These calculated values have been blurred a little, so none is exact

formula & space group & case & method & remark & result \\
\hline
4H-SiC & P63mc & first-neighbour pair formed by O at a site normally held by C and the O_C substitutional defect & approximate HSE06 & - & location of ε(0/-1) above the valence band edge 2.93 eV \\
rock-salt MgO & - & extra H atom between lattice sites paired with the Li_Mg substitutional defect at nearest-neighbour distance & approximate HSE06 & - & pair binding energy (Li_Mg(-1) + H_i(+1) → Li_Mg–H_i(0)) 1.04 eV \\
polar orthorhombic HfO2 & - & C on O's site next to N on O's site & approximate HSE06 & C_O–N_O(+5) may not be converged & ε(+5/+3) − E_V 2.08 eV \\
crystalline InGaZnO4, with Ga and Zn ordered in rows & - & interstitial O with O at an interstitial site as its nearest neighbour & approximate HSE06 & O_i–O_i(-4) may not be converged; at or just beyond a band edge in HSE06 & transition level for -2/-4 relative to the VBM 3.19 eV \\
monoclinic ZrO2 & P21/c & complex of Ti substituting for Zr and a V_O vacancy & approximate HSE06 & - & binding energy for Ti_Zr(0) + v_O(+2) → Ti_Zr–v_O(+2) 0.18 eV \\
hexagonal La2O3 & P-3m1 & oxygen vacancy beside an aluminum atom occupying a lanthanum site & approximate HSE06 & - & binding energy (positive if they attract) (Al_La(0) + v_O(+1) → Al_La–v_O(+1)) 0.4 eV \\
α-Al2O3 & R-3c & hafnium substituting for aluminum next to zinc at an aluminum site & approximate HSE06 & Hf_Al–Zn_Al(-2) is lower with its parts further apart & ε(-1/-2) above the valence band maximum 7.44 eV \\
tetragonal SrTiO3 & I4/mcm & Sr monovacancy paired with the Sc-on-Ti substitution at nearest-neighbour distance & approximate HSE06 & sensitive to the host's soft mode; the perfect host can distort, which the reference lacks; the host may rearrange around Sc_Ti–v_Sr(0) & location of ε(0/-3) above the valence band edge 0.96 eV \\